{"formula": "rhombohedral gallium oxide (0001)/tetragonal Na₂HgO₂(001), fit 3", "xc": "ML-r2SCAN+rVV10 with HSE06 band edges", "conduction offset (film less substrate) [eV]": 1.03}
{"formula": "trirutile zinc antimonate (100)/hexagonal aluminum nitride (101̄0)", "xc": "ML-r2SCAN+rVV10 with HSE06 band edges", "conduction offset (film less substrate) [eV]": -3.95}
{"formula": "R-3c Fe2O3(0001) on R-3m RbYS2(10-14)", "xc": "ML-r2SCAN+rVV10 with HSE06 band edges", "conduction offset (film less substrate) [eV]": -0.74}
{"formula": "cubic cesium fluoride (110)/cubic calcium sulfide (100)", "xc": "ML-r2SCAN+rVV10 with HSE06 band edges", "conduction offset (film less substrate) [eV]": 0.15}
{"formula": "orthorhombic HfGeTe₄(010)/orthorhombic AlGaN₂(100) [wurtzite (11-20)]", "xc": "ML-r2SCAN+rVV10 with HSE06 band edges", "conduction offset (film less substrate) [eV]": -1.90}
{"formula": "R-3m Bi2Te3(0001) on Ama2 Sr2SnS4(010)", "xc": "ML-r2SCAN+rVV10 with HSE06 band edges", "conduction offset (film less substrate) [eV]": -2.97}
{"formula": "orthorhombic potassium cuprate(III) (010)/tetragonal Zr₃GeO₈(001)", "xc": "ML-r2SCAN+rVV10 with HSE06 band edges", "conduction offset (film less substrate) [eV]": 0.39}
{"formula": "R-3m B6O(01-12) on P21 HfZrO4(10-2) [ferroelectric hafnia (210)]", "xc": "ML-r2SCAN+rVV10 with HSE06 band edges", "conduction offset (film less substrate) [eV]": -0.23}
{"formula": "rhombohedral magnesium titanate (0001)/cubic gallium arsenide (110)", "xc": "ML-r2SCAN+rVV10 with HSE06 band edges", "conduction offset (film less substrate) [eV]": 1.78}
{"formula": "P4/nmm LaOBr(001) on Fm-3m NiO(100)", "xc": "ML-r2SCAN+rVV10 with HSE06 band edges", "conduction offset (film less substrate) [eV]": -1.75}
{"formula": "tetragonal copper aluminum disulfide (110)/orthorhombic Rb₂PtS₂(011)", "xc": "ML-r2SCAN+rVV10 with HSE06 band edges", "conduction offset (film less substrate) [eV]": -0.47}
{"formula": "rocksaline MgMoN₂(101̄2)/hexagonal zinc oxide (0001)B, fit 2", "xc": "ML-r2SCAN+rVV10 with HSE06 band edges", "conduction offset (film less substrate) [eV]": 1.27}
{"formula": "rhombohedral alumina(011̄2)/rhombohedral NaScO₂(101̄4)", "xc": "ML-r2SCAN+rVV10 with HSE06 band edges", "conduction offset (film less substrate) [eV]": 1.92}
{"formula": "cubic potassium zinc fluoride (100)/silica(101) (P4₁2₁2), fit 2", "xc": "ML-r2SCAN+rVV10 with HSE06 band edges", "conduction offset (film less substrate) [eV]": -0.55}
{"formula": "cubic rubidium fluoride (100)/orthorhombic barium metasilicate (001)", "xc": "ML-r2SCAN+rVV10 with HSE06 band edges", "conduction offset (film less substrate) [eV]": -0.55}
{"formula": "I41/amd LuVO4(100) on P63mc CdS(10-10)", "xc": "ML-r2SCAN+rVV10 with HSE06 band edges", "conduction offset (film less substrate) [eV]": 0.02}
{"formula": "C2/m Y2Si2O7(110) on Pm-3m BaSnO3(100), fit 3", "xc": "ML-r2SCAN+rVV10 with HSE06 band edges", "conduction offset (film less substrate) [eV]": 3.66}
{"formula": "orthorhombic Ca₃AsN(100)/hexagonal cadmium sulfide (101̄0)", "xc": "ML-r2SCAN+rVV10 with HSE06 band edges", "conduction offset (film less substrate) [eV]": 1.22}
{"formula": "trigonal MgAl₂C₂(0001)/β-YSF(0001)", "xc": "ML-r2SCAN+rVV10 with HSE06 band edges", "conduction offset (film less substrate) [eV]": 1.22}
{"formula": "orthorhombic distrontium germanide (001)/orthorhombic SrCaSn(100)", "xc": "ML-r2SCAN+rVV10 with HSE06 band edges", "conduction offset (film less substrate) [eV]": 0.12}
{"formula": "hexagonal cadmium selenide (112̄0)/scheelite calcium tungstate (001)", "xc": "ML-r2SCAN+rVV10 with HSE06 band edges", "conduction offset (film less substrate) [eV]": -1.54}
{"formula": "cubic ceria(111)/rhombohedral germanium telluride (112̄0)", "xc": "ML-r2SCAN+rVV10 with HSE06 band edges", "conduction offset (film less substrate) [eV]": -0.10}
{"formula": "orthorhombic silver thiophosphate (110)/cubic indium phosphide (110), fit 2", "xc": "ML-r2SCAN+rVV10 with HSE06 band edges", "conduction offset (film less substrate) [eV]": 0.52}
{"formula": "P21/c HfO2(10-1) on I4/mcm KInTe2(211)", "xc": "ML-r2SCAN+rVV10 with HSE06 band edges", "conduction offset (film less substrate) [eV]": 1.64}